# Learned estimates of DFT results

ML-r2SCAN+U predicts that triclinic CuSb2(FeO4)2 in #2 has a gap slope with pressure of 2 meV/GPa.
ML-r2SCAN+rVV10 gives HgZnSe2 in Pna21 a gap slope with pressure of 43 meV/GPa.
ML-r2SCAN+rVV10 gives triclinic C5H12CuBrN2P in #2 a gap slope with pressure of 44 meV/GPa.
ML-r2SCAN meta-GGA gives cubic PbZr3O4F6 in #225 a gap slope with pressure of -13 meV/GPa.
ML-r2SCAN meta-GGA gives monoclinic Al3SbP2 in #5 a gap slope with pressure of -26 meV/GPa.
ML-r2SCAN meta-GGA gives BaSrTa2Sb2O12 in Pbam a gap slope with pressure of 47 meV/GPa.
ML-r2SCAN meta-GGA predicts that rhombohedral Mn2GaY3S8 in #166 has a gap slope with pressure of -23 meV/GPa.
ML-r2SCAN+rVV10 gives cubic GeSe in #225 a gap slope with pressure of -68 meV/GPa.
ML-r2SCAN meta-GGA predicts that Sr2Mg(GaO3)2 in I4/m has a gap slope with pressure of 37 meV/GPa.
ML-r2SCAN+rVV10 gives rhombohedral Rb3Tl2Cl9 in #167 a gap slope with pressure of -40 meV/GPa.
ML-r2SCAN+rVV10 gives cubic VIn31P32 in #215 a gap slope with pressure of 39 meV/GPa.
ML-r2SCAN meta-GGA predicts that monoclinic La3IrO7 in #11 has a gap slope with pressure of -7 meV/GPa.